Estimates, from a fitted model

For each compound: ML-estimated formation enthalpy [eV/atom]; ML-estimated Debye temperature [kelvin]
B2S5Ti, -0.87 317
In6.4Bi19.6S38 (indium bismuth sulfide), -0.41 199
LuK2NaCl6, -2.42 212
DyMoN3 (dysprosium molybdenum nitride), -0.98 393
CdGaI18 (cadmium gallium iodide), -0.24 97.2
Na-Fe compound NaFe, 0.28 229
TaH5 (tantalum hydride), 0.09 357
Sb2Sn4O9 (space group Pnma), -1.67 314
Hf2Pt3Si (hafnium platinum silicide), -1.09 259
OsGa0.5Al0.5, -0.27 363
OS, -0.85 205
RbEuSe2 (rubidium europium selenide), -1.81 180
Er3Si2 (erbium silicide), -0.84 307
CoN2Si, -0.67 699
Li2CoSnSe4 (lithium cobalt tin selenide), -0.78 223
BiSe0.3S0.7I, -0.39 133